Estimated by a model fitted to DFT

tetragonal SrTiO3 (I4/mcm), Si_Sr-W_Ti complex | estimated HSE06 | energy released by the reaction Si_Sr(+2) + W_Ti(+2) → Si_Sr–W_Ti(+4): 0.18 eV
bulk hexagonal BN, Al on B's site next to K on B's site | ML-HSE06 | complex binding energy for total charge -2: 0.59 eV
zinc-blende AlAs (F-43m), nearest-neighbor pair of a Cu atom at an interstitial site and a vacancy on the Al site | estimated HSE06 | energy gain upon v_Al(-2) + Cu_i(+1) → v_Al–Cu_i(-1): 1.64 eV
2H-MoS2, complex of a Ga_Mo substitution and Sn replacing a Mo atom | estimated HSE06 | binding energy evaluated at the valence band's top: 0.27 eV
InGaZnO4 (P2/m), W on In's site next to interstitial Mn, an ordered alloy | ML-predicted HSE06 | charge-conserving binding energy for W_In(+1) + Mn_i(0) + e⁻ → W_In–Mn_i(0): 0.59 eV
wurtzite GaN, first-neighbour pair formed by Ag at a site normally held by Ga and the F_N substitutional defect | estimated HSE06 | binding energy evaluated at the valence band's top: 0.82 eV
monoclinic ZrO2 (P21/c), O vacancy paired with a F_i interstitial | ML-estimated HSE06 | charge-conserving binding energy for v_O(+2) + F_i(0) → v_O–F_i(+2): 0.87 eV
zinc-blende ZnS, As_S substitution next to interstitial H | ML-HSE06 | fixed-charge binding energy (q = 0): 1.37 eV